compound; functional; remark; DC dielectric constant
amorphous In67Sn19Ga14 oxide; ML-DFT-r2SCAN; a learned potential made the glass; 15.4
amorphous Fe49Si39Hf12 oxide; ML-DFT-r2SCAN; a learned potential made the glass; 9.0
amorphous (Ta2O5)0.242(HfO2)0.385(BaO)0.373; ML-DFT-r2SCAN; a learned potential made the glass; 15.7
amorphous Mg79Al21 oxide; ML-DFT-r2SCAN; a learned potential made the glass; 9.6
amorphous (Ta2O5)0.384(WO3)0.551(Nb2O5)0.065; ML-DFT-r2SCAN; a learned potential made the glass; 15.8
amorphous (HfO2)0.65(WO3)0.35; ML-DFT-r2SCAN; a learned potential made the glass; 14.7
amorphous Y6Sb44Te37S13 (at.%); ML-DFT-r2SCAN; a learned potential made the glass; 39.0
La0.54Si0.46O1.73 glass; ML-DFT-r2SCAN; a learned potential made the glass; 15.0